Surrogate-model predictions

Task: estimate the ML-r²SCAN+rVV10 result for P4/mbm rubidium tetrafluoroaluminate (100) with a Pnma distrontium silicide (100) overlayer.
Answer: work of separation per unit area 0.57 J/m2

Q: What does ML-r²SCAN+rVV10 give for Pa-3 platinum diphosphide (100) with a Pm-3m barium stannate (100) overlayer?
A: The work of separation per unit area is 1.42 J/m2.

Task: estimate the ML-r²SCAN+rVV10 result for P-3m1 neodymium oxide (0001) with a R-3m copper aluminum oxide (11-20) overlayer.
Answer: work of separation per unit area 1.49 J/m2

Task: estimate the ML-r²SCAN+rVV10 result for P4/nmm BaHfN2(001) with a P63/mmc boron nitride (0001) overlayer.
Answer: work of separation per unit area 0.47 J/m2

Task: estimate the ML-r²SCAN+rVV10 result for F-43m ThNiSn(100) with a P-3m1 nickel ditelluride (0001) overlayer (remark: this method failed a lab check: work of separation).
Answer: work of separation per unit area 1.44 J/m2

Q: What does ML-r²SCAN+rVV10 give for P42/mnm titanium dioxide (100) with a Fm-3m lithium iodide (100) overlayer?
A: The work of separation per unit area is 0.28 J/m2.

Task: estimate the ML-r²SCAN+rVV10 result for P63/mmc InGaO3(11-20) with an Ima2 barium indate (100) overlayer.
Answer: work of separation per unit area 2.4 J/m2

Task: estimate the ML-r²SCAN+rVV10 result for Fm-3m scandium antimonide (100) with a Fm-3m dirhodium phosphide (100) overlayer.
Answer: work of separation per unit area 3.09 J/m2

Q: What does ML-r²SCAN+rVV10 give for R-3c praseodymium aluminate (0001) with a Fm-3m iridium(111) overlayer (remark: this method failed a lab check: work of separation)?
A: The work of separation per unit area is 1.25 J/m2.

Task: estimate the ML-r²SCAN+rVV10 result for Fm-3m lead selenide (110) with a P21/c arsenic triselenide (010) overlayer.
Answer: work of separation per unit area 0.39 J/m2

Task: estimate the ML-r²SCAN+rVV10 result for Pnma Ir2Si(010) with an I-42m V3S(110) overlayer.
Answer: work of separation per unit area 3.75 J/m2

Q: What does ML-r²SCAN+rVV10 give for P-4m2 Si3Ge(210) [diamond structure (310)] with an Im-3m molybdenum(110) overlayer (remark: this method failed a lab check: work of separation)?
A: The work of separation per unit area is 3.59 J/m2.